ML-HSE06 gives Na2IrBr2F4 (I4/mmm, No. 139) a predicted band gap of 1.49 eV.
ML-HSE06 gives H vacancy in MnMoO3·H2O (Pnma) (remark: further charges may be stable) a transition level above valence band (0/-1) of 1.20 eV.
ML-r²SCAN+rVV10 predicts that the InGa3S4(0001) surface (P3m1, No. 156) has a surface energy of 0.13 J/m2.
ML-r²SCAN+rVV10 predicts that a-Zr0.9Ge0.1O1.217N0.522 (remark: a learned potential made the glass) has a formation energy of -2.86 eV/atom.
ML-r²SCAN with HSE06 band edges predicts that YZn3 on GaN (0001) (remark: this method failed a lab check) has an electron barrier of 0.93 eV.
ML-r²SCAN and r²SCAN+rVV10 gives La2WO5(O2) (Pm, No. 6) a static permittivity of 19.4.
ML-r²SCAN+rVV10 predicts that In3AlSe4 (P3m1, No. 156) (temperature: 300 K) has an isotopically pure lattice thermal conductivity of 8.2 W/(m K).
ML-r²SCAN+rVV10 with HSE06 band edges gives tetragonal SnO (001) grown on tetragonal MgSiAs2 (001) a valence offset (film less substrate) of 0.57 eV.
ML-r2SCAN gives an isolated Sb impurity in fcc Rh a heat of solution from its element of -0.50 eV.
ML-r2SCAN gives KPd2Cu3 (R3, No. 146) a bulk modulus of 81 GPa.
ML-r²SCAN with HSE06 band edges gives Cl on O's site in LuNbO4 (I41/a) (remark: further charges may be stable) a transition level above valence band (+1/0) of 3.88 eV.
ML-DD-RSH-CAM gives Rb on Sr's site in Rb2SrMgP4O14 (P-1) (remark: further charges may be stable) a transition level above valence band (0/-1) of 2.88 eV.
ML-r2SCAN gives Ce4Rh7Al6 (Im-3m) a predicted band gap of 0.00 eV.
ML-r²SCAN on a learned potential's paths predicts that O vacancy diffusion in Sc2AlO (Cmcm, No. 63) (path: the easiest) has a migration barrier of 2.36 eV.
ML-r²SCAN+rVV10 gives a-Ga14Ge12Te74 (remark: a learned potential made the glass) a density of 5.43 g/cm³.
ML-r²SCAN+rVV10 with HSE06 band edges gives monolayer WSSe (Se side down) on Ir(110) (remark: this method failed a lab check) an electron barrier of 1.05 eV.
ML-DD-RSH-CAM predicts that V_O in Mg2Ga4Si5O18 (Cccm, No. 66) (remark: further charges may be stable) has a transition level above valence band (0/-1) of 8.17 eV.
ML-r²SCAN with hybrid band edges predicts that the a-Nd0.5Zr0.5O1.5N0.17–InP interface (remark: a learned potential made the glass; this method failed a lab check; 4f levels left out) has an electron barrier of 2.21 eV.
ML-HSE06 gives SrGa2O4 (P2_1/c, No. 14) an electronic permittivity of 3.03.
ML-r2SCAN predicts that Sr3GeO5 (R3m, No. 160) has a mean electron mass of 0.44 m_e.
ML-r2SCAN predicts that the (31-2) surface of Co8Ni3 (C2/m) has a surface energy of 2.32 J/m2.
ML-r²SCAN, quasi-harmonic to first order gives Er3Sc2Mn6Fe7C2 (Pm, No. 6) a mean linear thermal expansion at 300 K by r2SCAN of 10.0 10⁻⁶/K.
ML-r2SCAN predicts that O solute in Ag at 400 K has a free energy of segregation to grain boundaries of -0.42 eV.
ML-r²SCAN with HSE06 band edges predicts that Ag3Sb on Cd2SeTe (001) (remark: this method failed a lab check) has an electron barrier of 0.11 eV.